* Sr3Au on amorphous ZrO2: ML-r²SCAN (remark: a learned potential made the glass) unrelaxed work of separation 2.6 J/m²
* Ag1 Au6 Mg1 Zn6 (I4mm, No. 107), (112) slab: ML-r²SCAN surface energy 0.9 J/m²
* H3 Np1 (P6<sub>3</sub>/mmc, No. 194), (10-12) slab: ML-r²SCAN surface energy 1.0 J/m²
* SiO<sub>2</sub>(101) (I-42d) on top of Pt(111) (Fm-3m): ML-r2SCAN+rVV10 (remark: this method failed a lab check) work of separation 2.1 J/m²
* Au<sub>3</sub>Cu contact on AlGaSb<sub>2</sub>(110): ML-r²SCAN interface energy 0.3 J/m²
* Ta<sub>4</sub>Co<sub>2</sub>PdSe<sub>12</sub> in bilayer form: ML-r2SCAN+rVV10 (remark: this method failed a lab check) work of separation 0.34 J/m²
* Ge1 In2 Pt1 (P2<sub>1</sub>/m, No. 11): ML-r²SCAN formation energy -0.3 eV per atom
* Co(0001)–monolayer GeS interface: ML-r2SCAN+rVV10 with HSE06 band edges (remark: this method failed a lab check) electron barrier 1.0 eV
* Hg<sub>0.375</sub>Cd<sub>0.625</sub>S<sub>0.3125</sub>Se<sub>0.6875</sub>/Al<sub>0.625</sub>Ga<sub>0.375</sub>As<sub>0.0625</sub>Sb<sub>0.9375</sub> interface, pseudomorphic on InP(001): ML-HSE06 with spin–orbit coupling (remark: this method failed a lab check) hole barrier from the first layer into the second -1.1 eV
* Sc contact on ZnO(0001): ML-r²SCAN interface energy -7.1 J/m²
* CoSi<sub>2</sub>(111) (Fm-3m) on top of HfO<sub>2</sub>(110) (Fm-3m): ML-r2SCAN+rVV10 (remark: this method failed a lab check) work of separation 1.7 J/m²
* AuSn contact on diamond(100): ML-r2SCAN with HSE06 band edges (remark: this method failed a lab check) electron barrier 4.5 eV